{"compound": "Mg2Ni3O8 (magnesium nickel oxide)", "space_group": "#186", "method": "ML-r²SCAN+U", "vibrational free energy at 100 K [meV per atom]": 82}
{"compound": "KCa4(BO3)3", "space_group": "Ama2", "system": "Si on B's site", "method": "ML-HSE06", "remark": "further charges may be stable", "trap depth Ec − Et (-/0) [eV]": 1.9}
{"compound": "intermetallic MnRh6In5", "space_group": "#65", "method": "ML-r2SCAN", "R at the reflectance dip [%]": 46}
{"compound": "Ag2Ni2O5", "space_group": "Fmmm", "method": "ML-r²SCAN+U", "elastic stiffness constant C11 [GPa]": 212}
{"compound": "intermetallic Sc4Ir3Sn", "space_group": "#123", "method": "ML-r2SCAN", "interband part of Im ε(ω) at a photon energy of 2 eV": 12}
{"compound": "LaMnGe3 (lanthanum manganese germanide)", "space_group": "#107", "method": "ML-r2SCAN", "magnetic moment per atom [μB/atom]": 0.00}
{"compound": "calcium metaborate (CaB2O4)", "space_group": "#14", "method": "ML-r2SCAN", "predicted direct-gap volume deformation potential aV [eV]": -7.7}
{"compound": "Cu3SiS4", "space_group": "#31", "method": "ML-HSE06", "magnetic moment per atom [μB/atom]": 0.01}
{"compound": "Pd5AgP (palladium silver phosphide)", "space_group": "#123", "method": "ML-r2SCAN", "universal elastic anisotropy index": 0.8}
{"compound": "distrontium germanide (100) [Pnma]/Bi12GeO20(100) [I23]", "method": "ML-r²SCAN+rVV10", "shortest distance across the interface [Å]": 2.3}
{"compound": "GeAgZn2", "space_group": "#139", "method": "ML-r2SCAN", "formation energy with SOC [eV/atom]": 0.1}
{"compound": "Ga2Al2Sb2O9", "space_group": "Pbam", "method": "ML-r2SCAN", "hole effective mass along [001] [m_0]": 4}
{"compound": "PtAlSi (platinum aluminum silicide)", "space_group": "#62", "method": "ML-r2SCAN", "lightness in the CIE L*a*b* color space": 75}
{"compound": "SrCr2O4 (strontium chromium oxide)", "space_group": "#57", "method": "ML-r2SCAN", "bulk-to-shear modulus ratio": 1.9}
{"compound": "GaAl6Sr2SbTe14", "space_group": "#148", "method": "ML-r²SCAN+rVV10", "predicted spin-orbit-corrected direct band-gap energy [eV]": 1.5}
{"compound": "K5YZr3Se8 (potassium yttrium zirconium selenide)", "space_group": "#156", "method": "ML-r²SCAN+rVV10", "longitudinal sound velocity [km/s]": 4.4}